Rough figures, taken from calculations and perturbed at random

When the first-neighbour pair formed by a vacancy on the O sublattice and the V_O defect in Hf0.5Zr0.5O2 in hafnia's polar orthorhombic form, with Hf and Zr in alternate (001) planes is calculated with approximate HSE06, the transition level for 0/-2 relative to the VBM is 4.8 eV.
When N on O's site next to N on O's site in polar orthorhombic HfO2 is calculated with approximate HSE06, the neutral-state association energy is 1.21 eV.
When the first-neighbour pair formed by the O interstitial and an interstitial O atom in 4H-SiC (space group P63mc) is calculated with approximate HSE06, the ε(0/-2) − E_V is 2.51 eV.
We ran approximate HSE06 on the H_i-O_i complex in α-quartz SiO2 and found that its binding energy (positive if they attract) (Fermi level at the conduction band's bottom) is -1.51 eV.